Estimated by a model fitted to DFT

[estimated HSE06 hybrid DFT] ordered Hf₀.₅Zr₀.₅O₂ [Pc, monoclinic], Ga-Sc pair (Ga_Hf–Sc_Hf), ordered alloy structure: association energy ((Ga_Hf–Sc_Hf)⁻⁴ formed from Ga_Hf⁻³ + Sc_Hf⁻¹, energy released on pairing) = -0.3 eV
[ML-HSE06 hybrid DFT] HfO2 [Pca21], W on Hf's site next to interstitial Hf: association energy ((W_Hf–Hfᵢ)⁻¹ formed from W_Hf⁻¹ + Hfᵢ⁰, energy released on pairing) = 2.51 eV
[ML-predicted HSE06 hybrid DFT] α-Al2O3 [R-3c], Sb on Al's site next to a vacancy of Al: association energy (n-type limit, EF = Ec, energy released on pairing) = -1.59 eV
[ML-HSE06 hybrid DFT] bixbyite scandium(III) oxide, N-Ni pair (Nᵢ–Niᵢ): association energy ((Nᵢ–Niᵢ)⁻² formed from Nᵢ⁻² + Niᵢ⁰, energy released on pairing) = 0.82 eV
[ML-predicted HSE06 hybrid DFT] GaAs (gallium(III) arsenide), Cl-P pair (Cl_As–P_As): association energy ((Cl_As–P_As)⁰ formed from Cl_As⁰ + P_As⁰, energy released on pairing) = 0.19 eV
[ML-predicted HSE06 hybrid DFT] C (carbon) [Fd3̄m, cubic], Ti-Li pair (Ti_C–Liᵢ): association energy ((Ti_C–Liᵢ)⁰ formed from Ti_C⁰ + Liᵢ⁰, energy released on pairing) = 2.21 eV
[ML-estimated HSE06 hybrid DFT] monoclinic ZrO2 [P21/c], La on Zr's site next to interstitial O: association energy ((La_Zr–Oᵢ)⁺¹ formed from La_Zr⁻¹ + Oᵢ⁺², energy released on pairing) = 1.12 eV
[estimated HSE06 hybrid DFT] bixbyite In2O3 [Ia-3], Fe on In's site next to interstitial Ni: association energy (neutral pair from neutral constituents, energy released on pairing) = 1.06 eV
[ML-HSE06 hybrid DFT] hafnon (hafnium orthosilicate), Be-Y pair (Be_Si–Y_Si): association energy ((Be_Si–Y_Si)⁰ formed from Be_Si⁰ + Y_Si⁰, energy released on pairing) = 1.74 eV
[ML-estimated HSE06 hybrid DFT] AlN (aluminium nitride), In-Y pair (In_Al–Y_Al): association energy (neutral pair from neutral constituents, energy released on pairing) = -0.09 eV
[estimated HSE06 hybrid DFT] Si (elemental silicon), Ag-Na pair (Ag_Si–Naᵢ): association energy ((Ag_Si–Naᵢ)⁺¹ formed from Ag_Si⁰ + Naᵢ⁺¹, energy released on pairing) = 0.37 eV
[estimated HSE06 hybrid DFT] CuAu-type In₀.₅Ga₀.₅As, Li-vacancy pair (Li_Ga–V_In), ordered alloy structure: association energy ((Li_Ga–V_In)⁻² formed from Li_Ga⁻¹ + V_In⁻¹, energy released on pairing) = 0.47 eV
[ML-HSE06 hybrid DFT] GaN (gallium(III) nitride), La-Zn pair (La_Ga–Zn_Ga): association energy ((La_Ga–Zn_Ga)⁻¹ formed from La_Ga⁰ + Zn_Ga⁻¹, energy released on pairing) = 0.1 eV
[ML-predicted HSE06 hybrid DFT] 2H-WS2 [P63/mmc], Mn on W's site next to Zr on W's site: association energy (neutral pair from neutral constituents, energy released on pairing) = 0.88 eV
[ML-HSE06 hybrid DFT] cubic yttrium(III) oxide, Li-N pair (Liᵢ–Nᵢ): association energy ((Liᵢ–Nᵢ)⁺¹ formed from Liᵢ⁺¹ + Nᵢ⁰, energy released on pairing) = 0.18 eV
[ML-HSE06 hybrid DFT] alpha-quartz silicon dioxide, Sc-Cu pair (Sc_Si–Cuᵢ): association energy ((Sc_Si–Cuᵢ)⁻² formed from Sc_Si⁻¹ + Cuᵢ⁻¹, energy released on pairing) = -0.11 eV
[surrogate HSE06 hybrid DFT] rhombohedral lanthanum aluminum oxide, Ag-P pair (Ag_Al–P_O): association energy ((Ag_Al–P_O)⁻² formed from Ag_Al⁻² + P_O⁰, energy released on pairing) = 0.54 eV
[ML-estimated HSE06 hybrid DFT] hexagonal lanthanum(III) oxide, Cl-Sr pair (Cl_O–Sr_La): association energy ((Cl_O–Sr_La)⁺³ formed from Cl_O⁺³ + Sr_La⁰, energy released on pairing) = 0.55 eV
[ML-HSE06 hybrid DFT] InGaZnO₄ (indium gallium zinc oxide) [P2/m, monoclinic], Nb-Ta pair (Nb_Ga–Ta_Ga), ordered alloy structure: association energy (neutral pair from neutral constituents, energy released on pairing) = -0.63 eV
[surrogate HSE06 hybrid DFT] β-Si3N4 [P63/m], Ag on Si's site next to Li on Si's site: association energy ((Ag_Si–Li_Si)⁻⁴ formed from Ag_Si⁻² + Li_Si⁻², energy released on pairing) = -0.96 eV
[ML-estimated HSE06 hybrid DFT] h-BN [P63/mmc], F on N's site next to a vacancy of N: association energy ((F_N–V_N)⁺¹ formed from F_N⁰ + V_N⁺¹, energy released on pairing) = 1.29 eV
[ML-estimated HSE06 hybrid DFT] 3C-SiC [F-43m], Ge on Si's site next to Mg on Si's site: association energy (EF = Ev + Eg/2, energy released on pairing) = -0.11 eV
[ML-HSE06 hybrid DFT] Ge (germanium), Na-O pair (Naᵢ–Oᵢ): association energy ((Naᵢ–Oᵢ)⁺¹ formed from Naᵢ⁺¹ + Oᵢ⁰, energy released on pairing) = 0.37 eV
[ML-predicted HSE06 hybrid DFT] zinc-blende Si₀.₅Ge₀.₅ [F4̄3m, cubic], Fe-Zn pair (Fe_Si–Zn_Si), ordered alloy structure: association energy ((Fe_Si–Zn_Si)⁰ formed from Fe_Si⁰ + Zn_Si⁰, energy released on pairing) = 0.44 eV